Properties predicted by machine learning for materials that may not exist (not calculations).

[ML-r²SCAN+U] SnMnBaF6 (P3), at 300 K: isotopically pure lattice thermal conductivity = 0.95 W/(m·K)